# Surrogate-model predictions for possibly hypothetical materials

ML-r²SCAN+rVV10 gives zircon-type CaCrO₄(100) on tetragonal Co₂B(110) a shortest distance across of 1.8 Å. ML-r²SCAN+rVV10 predicts that stannite Ag₂ZnSnS₄(001) on marcasite-type OsSb₂(110) has a shortest distance across of 2.6 Å. ML-r²SCAN+rVV10 predicts that Fm-3m SrS(100) on P63/mmc Zn(0001) has a shortest distance across of 2.5 Å. ML-r²SCAN+rVV10 predicts that Pm-3m SrMnO3(110) on Fd-3m Ge(110), fit 2 has a shortest distance across of 1.8 Å. ML-r²SCAN+rVV10 gives tetragonal TiAl(110) on Heusler Co₂FeGa(100) a shortest distance across of 2.3 Å. ML-r²SCAN+rVV10 gives fcc Al(111) on antifluorite Be₂C(111) a shortest distance across of 2.3 Å. ML-r²SCAN+rVV10 predicts that P213 ZrOS(110) on Fm-3m BaF2(111) has a shortest distance across of 2.0 Å. ML-r²SCAN+rVV10 gives L21 Co₂FeAl(100) on sulvanite-type Cu₃VSe₄(100) a shortest distance across of 2.3 Å.